Surrogate-model predictions

With ML-HSE06, we obtain for a complex of substitutional C on the As sublattice and Y in place of one Ga atom in zinc-blende GaAs (F-43m) a charge-conserving binding energy for C_As(-1) + Y_Ga(0) → C_As–Y_Ga(-1) of 0.31 eV.

With estimated HSE06, we obtain for C on the N sublattice adjacent to the Ta-on-Si substitution in β-Si3N4 (P63/m) a neutral binding energy of 2.83 eV.

With estimated HSE06, we obtain for an interstitial N atom adjacent to Si occupying one C site in cubic diamond (C) a binding energy for E_F pinned at mid-gap of 0.29 eV.

Calculations on Zn on Zr's site next to interstitial Ni in monoclinic ZrO2 with estimated HSE06 yield a defect-pair binding energy for Zn_Zr(0) + Ni_i(+2) → Zn_Zr–Ni_i(+2) of 1.41 eV.

With ML-predicted HSE06, we obtain for a nearest-neighbor pair of a vacant O site and Mo substituting for Y in bixbyite Y2O3 a binding energy of the pair in charge state -3 of 1.51 eV.

With ML-HSE06, we obtain for a complex of the As_N substitutional defect and Li at an interstitial site at nearest-neighbour separation in wurtzite AlN (P63mc) a Fermi-level-dependent binding energy at the conduction band's bottom of 0.84 eV.

Calculations on the nearest-neighbour pair of one C atom in an interstitial position and the Fe interstitial in silicon with surrogate HSE06 yield a binding energy (positive if they attract) (Fermi level at the conduction band's bottom) of 1.47 eV.

With surrogate HSE06, we obtain for the S_Ge-Sn_Si pair in zinc-blende SiGe (F-43m) (an ordered alloy) a binding energy for all-neutral constituents of 0.61 eV.